crystal  symmetry  method  cohesion energy [eV per atom]
Mo5BeSi2  I4/mcm  ML-r2SCAN  5.5
Ga4 Rh15 Sr4 Zn15  P$\bar{4}$  ML-r2SCAN  3.7
Sr2La4Hf18IrPd2  Pmm2  ML-r2SCAN  5.6
In1 N4 V1 Zr1  P4$_{1}$  ML-r2SCAN  5.5
Nb1 Ni1 Pt2  Cmmm  ML-r2SCAN  6.2
Al13 Ge3 Ta8  R$\bar{3}$m  ML-r2SCAN  5.4
Cs2SnS3  R3m  ML-r2SCAN+rVV10  3.5
Cr1 N2 Sr1  P$\bar{1}$  ML-r2SCAN  4.6